Calculated results with some random noise added

Within approximate HSE06, interstitial bromine diffusion in InGaAs2 [P-4m2] (ordered zinc-blende, charge -1) is found to have an energy barrier for diffusion (excluding formation) (within the (0 0 1) plane) of 1.29 eV.
Cl(O) diffusing via V(O) in the +1 charge state in ZrSiO4 (zircon-type) was studied in approximate HSE06 (remark: At the highest saddle the closed shell isn't the lowest electronic state), where its hopping barrier for long-range diffusion (in all three dimensions) equals 4.7 eV.
Within approximate r2SCAN, Al atom at an interstitial site in charge state +1 in GaSb [F-43m] (zinc-blende) is found to have a migration energy (in all three dimensions) of 1.63 eV.
B migration by the interstitial mechanism in Sc2O3 [Ia-3] (bixbyite, charge +3) was studied in approximate r2SCAN, where its diffusion barrier (in all three dimensions) equals 2.16 eV.
Within approximate HSE06, O in interstitial configuration, q = 0 in BN [F-43m] (zinc-blende) is found to have a hopping barrier for long-range diffusion (in all three dimensions) of 2.23 eV.
Within approximate HSE06, Al(i) [+1] in YF3 [Pnma] (orthorhombic) is found to have a diffusion barrier (along [0 1 0]) of 0.71 eV.
Within approximate r2SCAN, the +1 state of Ag in interstitial configuration in Y2O3 [Ia-3] (bixbyite) is found to have a migration barrier (in all three dimensions) of 0.07 eV.
Ge_int carrying total charge +2 in zinc-blende ZnS was studied in approximate HSE06 (remark: The lowest form's or the saddle's largest moves, in the smaller cell and then in HSE06, add up to over 0.8 Å, so HSE06's value is less sure), where its hopping barrier for long-range diffusion (in all three dimensions) equals 0.64 eV.